Estimated by a model fitted to DFT

Crystal & Functional & Remark & Result \\
\hline
Pnma NdScO3(001) on I-42d CuGaS2(101) & surrogate r²SCAN+rVV10 & - & work of separation (WoS) 1.2 J/m2 \\
Pnma Nb2C(100) on Pn-3m Cu2O(111) & surrogate r²SCAN+rVV10 & this method failed a lab check: work of separation & work of separation (WoS) 2.7 J/m2 \\
ditantalum nitride (11$\bar{2}$$\bar{1}$) grown on PaAs(100) & surrogate r²SCAN+rVV10 & - & work of separation (WoS) 2.7 J/m2 \\
Fm-3m Al(100) on R-3m MoB2(10-14) & surrogate r²SCAN+rVV10 & - & work of separation (WoS) 2.8 J/m2 \\
Pm-3m HoRh(110) on C2221 Y3TaO7(110) & surrogate r²SCAN+rVV10 & this method failed a lab check: work of separation & work of separation (WoS) 1.8 J/m2 \\
P42/mnm IrO2(100) on P63/mmc GaS(0001) & surrogate r²SCAN+rVV10 & this method failed a lab check: work of separation & work of separation (WoS) 0.4 J/m2 \\
YLF(112)/antimony(0001) interface & surrogate r²SCAN+rVV10 & this method failed a lab check: a work of adhesion's change between two substrates & interfacial cleavage energy 0.2 J/m2 \\
P63/mmc CuS(0001) on Pm-3m FeNi3(111) & surrogate r²SCAN+rVV10 & - & work of separation (WoS) 2.6 J/m2 \\
Ibam V6Si5(010) on I4/m XeIF7(001) & surrogate r²SCAN+rVV10 & this method failed a lab check: work of separation & work of separation (WoS) 2.2 J/m2 \\
Cmcm FeAl6(100) on I41/amd Sn(100) & surrogate r²SCAN+rVV10 & - & work of separation (WoS) 1.3 J/m2 \\
titanium disilicide (010) (Fddd) grown on Ge$_2$As$_2$Te$_5$(0001) & surrogate r²SCAN+rVV10 & this method failed a lab check: work of separation & work of separation (WoS) 1 J/m2 \\
platinum monogermanide (001) grown on YMg(110) & surrogate r²SCAN+rVV10 & - & work of separation (WoS) 2.8 J/m2 \\
fcc cobalt(110) grown on monoclinic molybdenum dioxide (100) & surrogate r²SCAN+rVV10 & - & work of separation (WoS) 2.1 J/m2 \\
osmium dioxide (101)/rhodium(001) interface & surrogate r²SCAN+rVV10 & this method has passed no lab check, and failed one on pairs that react & interfacial cleavage energy 3.1 J/m2 \\
C-terminated tungsten carbide (0001)/aluminum(111) interface & surrogate r²SCAN+rVV10 & this method has passed no lab check, and failed one on pairs that react & interfacial cleavage energy 5.7 J/m2 \\
tungsten dioxide (100)/gold(111) interface & surrogate r²SCAN+rVV10 & this method has passed no lab check, and failed one on pairs that react & interfacial cleavage energy 1.3 J/m2 \\
P4/mbm Nb3B2(100) on Fm-3m Cu(100) & surrogate r²SCAN+rVV10 & - & work of separation (WoS) 3.3 J/m2 \\
Ba$_2$ZnN$_2$(001) grown on KSnAs(10$\bar{1}$0) & surrogate r²SCAN+rVV10 & - & work of separation (WoS) 1 J/m2 \\
Nb$_3$B$_4$(101) grown on gallium selenide (0001) (P6$_3$/mmc) & surrogate r²SCAN+rVV10 & this method failed a lab check: work of separation & work of separation (WoS) 1 J/m2 \\
SiC$_2$N$_4$(100) grown on lithium antimonide (100) & surrogate r²SCAN+rVV10 & - & work of separation (WoS) 1.5 J/m2 \\
cesium lead chloride (100) grown on gallium phosphide (110) & surrogate r²SCAN+rVV10 & - & work of separation (WoS) 0.5 J/m2 \\
Zr$_5$Si$_3$(0001) grown on SrGa$_2$Te$_4$(010) & surrogate r²SCAN+rVV10 & this method failed a lab check: work of separation & work of separation (WoS) 1.7 J/m2 \\
rutile-structured titanium dioxide (101)/lead(111) interface & surrogate r²SCAN+rVV10 & this method failed a lab check: a work of adhesion's change between two substrates & interfacial cleavage energy 0.5 J/m2 \\
tantalum disilicide (10$\bar{1}$0) grown on dihafnium silicide (211) & surrogate r²SCAN+rVV10 & - & work of separation (WoS) 3.6 J/m2 \\